ML estimates for real and hypothetical materials

| Formula | Symmetry | Functional | Young's modulus of elasticity [GPa] |
|---|---|---|---|
| Ba8Sr16Zn6Pd3 | No. 47 | ML-r2SCAN+rVV10 | 22.1 |
| NbIr5 | Cmmm | ML-DFT (r2SCAN) | 526 |
| Zr3Al3ZnSn | No. 225 | ML-DFT (r2SCAN) | 175 |
| ZrTaSe2 | No. 194 | ML-DFT (r2SCAN) | 192 |